Estimated by a model fitted to DFT

crystal, space group, case, method, remark, result
monoclinic ZrO2, -, complex of substitutional Al on the Zr sublattice and Se substituting for O, ML-HSE06, shallow levels aren't counted, "+1/-1 level, VBM-referenced 2.08 eV"
zinc-blende SiGe, F-43m, "interstitial F next to interstitial vanadium (V, which isn't a vacancy), an ordered alloy", ML-HSE06, shallow levels aren't counted, (+/0) level relative to the valence band maximum 0.56 eV
zinc-blende InP, -, single K atom replacing In and Nb substituting for In on neighbouring sites, ML-HSE06, shallow levels aren't counted, ε(+1/0) referenced to the valence band edge 0.12 eV
o-HfO2, Pca21, one Ta atom in place of a host Hf atom with an interstitial Li atom as its nearest neighbour, estimated HSE06, shallow levels aren't counted, transition level above valence band (-3/-4) 5.8 eV
"crystalline InGaZnO4, with Ga and Zn ordered in rows", -, substitutional Li on the In sublattice paired with a Ti atom occupying a Ga site, ML-predicted HSE06, shallow levels aren't counted, position of the +1/0 level above the VBM 0.42 eV
zinc-blende GaAs, F-43m, nearest-neighbour pair of the B_Ga substitutional defect and substitutional Li on the Ga site, ML-HSE06, shallow levels aren't counted, transition level above valence band (-1/-2) 0.36 eV
3C-SiC, -, single Sn atom replacing C directly beside one Cl atom in place of a host C atom, surrogate HSE06, shallow levels aren't counted, ε(+2/+1) − E_V 1.67 eV
diamond cubic Si, Fd-3m, "extra, interstitial Mn atom next to a Si interstitial", ML-HSE06, shallow levels aren't counted, thermodynamic charge transition level (0/-1) from the valence band 1.13 eV
bulk 2H-WS2, -, nearest-neighbour configuration of an interstitial C atom and the Ga_S substitutional defect, ML-HSE06, shallow levels aren't counted, location of ε(0/-1) above the valence band edge 1.4 eV
"Hf0.5Zr0.5O2 in hafnia's polar orthorhombic form, with Hf and Zr in alternate (001) planes", -, substitutional Te on the O site immediately neighbouring the V_Hf defect, ML-HSE06, shallow levels aren't counted, thermodynamic charge transition level (+4/+2) from the valence band 1.64 eV
A-La2O3, -, extra Mn atom between lattice sites and Si occupying one La site side by side, estimated HSE06, shallow levels aren't counted, ε(0/-2) − E_V 4.77 eV
alpha-Al2O3, -, As_O-O_i complex, ML-estimated HSE06, shallow levels aren't counted, transition level above valence band (-1/-3) 5.04 eV